Formula  Space group  Theory  Remark  Result
P63/mmc Re(0001) on P63/mmc MoS2(0001)  -  ML-r2SCAN+rVV10 with HSE06 band edges  this method failed a lab check  electron barrier 0.58 eV
In4NaPd3  #166  ML-DFT-r2SCAN  -  bulk modulus 66 GPa